Q: What does ML-DFT-r2SCAN give for the SnN2 (210) surface [Pa-3]?
A: The surface energy σ is 1.96 J/m².

Task: estimate the ML-r2SCAN+rVV10 result for a cubic Ni(111)/tetragonal AlInP2(100) [zincblende (110)] stack (remark: this method failed a lab check).
Answer: W_sep 2.63 J/m²

Task: estimate the ML-r2SCAN+rVV10 result for amorphous Hf60La40 oxynitride with 39% N (remark: a learned potential made the glass).
Answer: Young's modulus E 111 GPa

Q: What does ML-DFT-r2SCAN give for Fe3Ti on amorphous HfO2 (remark: a learned potential made the glass)?
A: The unrelaxed W_sep is 3.20 J/m².

Q: What does ML-DFT-r2SCAN give for a neutral vacancy on the N sublattice (V_{N}) in Si3N4 [P31c] (N-rich chemical potentials)?
A: The ΔE_f is 5.87 eV.

Task: estimate the ML-r2SCAN+U result for KCuVO4 [I-4].
Answer: estimated energy gap 1.89 eV

Q: What does ML-DFT-r2SCAN give for Cu and Fe on each other's sites in Sn2CuFeO3S [P4/nmm] (charge: 0)?
A: The close anti-site pair energy is 1.13 eV.

Task: estimate the ML-DFT-r2SCAN result for the amorphous HfO2/largely disordered Pb3Ru interface, with 4.5 interfacial O atoms per nm² (remark: a learned potential made the glass; this method failed a lab check).
Answer: effective work function (EWF) 4.70 eV

Q: What does ML-DFT-HSE06 give for CaTb2ZnZr2O9 [P2_1/c]?
A: The static relative permittivity is 29.0.

Q: What does ML-r2SCAN+U give for BaFe2(ReO3)4 [P2/m] (remark: without LO-TO splitting)?
A: The highest phonon wavenumber at q = 0 (without LO–TO splitting) is 785 cm-1.

Q: What does ML-r2SCAN+U give for Sr2MnSn3Hg2O12 [Im-3m]?
A: The B_0 is 171 GPa.

Q: What does ML-r2SCAN and PBEsol give for LaMg2AlS5 [P6_3cm]?
A: The static relative permittivity is 14.7.

Task: estimate the ML-DFT-HSE06 result for Tl2Te3RuO12 [C2/m].
Answer: estimated energy gap 1.93 eV

Q: What does ML-r2SCAN+rVV10 give for Zr2Te3O13 [P6_3/m]?
A: The B_0 is 64 GPa.

Task: estimate the ML-r2SCAN+D3 result for amorphous As24Ge24Se33S19 (remark: a learned potential made the glass).
Answer: form. energy -0.11 eV atom⁻¹

Q: What does ML-DFT-r2SCAN give for the amorphous HfO2/largely disordered Re3Y interface (remark: a learned potential made the glass)?
A: The unrelaxed W_sep is 4.04 J/m².

Q: What does ML-r2SCAN+rVV10 with HSE06 band edges give for F-43m GaAs(110) on P-43m Cu3NbS4(110)?
A: The E_v(film) - E_v(substrate) is 0.87 eV.

Q: What does ML-r2SCAN+rVV10 give for amorphous silicon-arsenic-sulfur (32 at.% Si, 54 at.% As and 14 at.% S) (remark: a learned potential made the glass)?
A: The mass density ρ_m is 3.65 g/cm3.

Task: estimate the ML-DFT-r2SCAN result for Rb2NaYI6 [Fm-3m].
Answer: effective mass of holes 1.23 m₀

Task: estimate the ML-DFT-r2SCAN result for RhZn [Pc].
Answer: room-temperature resistivity 10.6 μΩ-cm

Task: estimate the ML-r2SCAN with HSE06 band edges result for Sc3RuC4 on an AlGaAs2(001) substrate (remark: this method failed a lab check).
Answer: electron barrier height 0.61 eV

Task: estimate the ML-r2SCAN+U result for Mn2Al3CoO5F7 [P3m1].
Answer: E_form -3.03 eV atom⁻¹

Task: estimate the ML-DFT-r2SCAN result for Pr2Si3As7Rh9 [C222] (remark: 4f levels left out).
Answer: estimated energy gap 0.00 eV

Q: What does ML-DFT-r2SCAN give for Pt3Ga on an AlGaN2(10-10) substrate?
A: The interfacial energy σ is 1.42 J/m².